Approximate values from a learned model for possibly hypothetical materials (not calculations)

Calculations on the (111) surface of MgBe3Se4 in Cm with ML-r2SCAN yield an ionization energy of 6.17 eV.
Calculations on the (010) surface of Ba8Bi16O47S in Cm with ML-r2SCAN yield a surface energy of 0.65 J/m².
With an ML model of the study of adsorption in HSE06 (starting from r2SCAN's structures), we obtain for the (112) surface plane of tetragonal Ca2Ga4MgPd3 in P-4m2, No. 115 an adsorption energy of S by HSE06 of -1.77 eV.
With ML-r2SCAN, we obtain for tetragonal Fe4Si7Zr4 in P4/mmm, No. 123 a plasma frequency of 1.81 eV.
With ML-r2SCAN+rVV10, we obtain for Ba8CS6 in I4cm (at 300 K) an isotopically pure lattice thermal conductivity of 1.33 W/(m K).
Calculations on the Co/BAs(001) interface with ML-r2SCAN yield an interface energy of 1.96 J/m².
With ML-HSE06, we obtain for triclinic As3Li3O36P6Ti2Zr4 in P-1, No. 2 an electronic permittivity of 2.97.
With ML-r2SCAN+rVV10 with HSE06 band edges, we obtain for the hexagonal Nb2AlC(0001)/trigonal CaMg2Bi2(0001) contact (remark: this method failed a lab check) an electron barrier of 0.16 eV.
With ML-r2SCAN+rVV10, we obtain for the (01-12) surface plane of rhombohedral AgAl15O24 in R3, No. 146 (from the bulk band edges) an ionization energy of 7.08 eV.
With ML-r2SCAN, we obtain for Y0.52Zr0.27Al0.21O1.19N0.3 glass (remark: a learned potential made the glass) a static dielectric constant of 19.3.
Calculations on tetragonal Ca2Mn2Pd6Sn7 in P-42m, No. 111 with ML-r2SCAN yield a formation energy of -0.51 eV per atom.
Calculations on a N-on-O substitution (NO) in tetragonal Ca3O9Rb4Si2 in P41212, No. 92 with ML-HSE06 (remark: further charges may be stable) yield a transition level above valence band (0/-1) of 2.51 eV.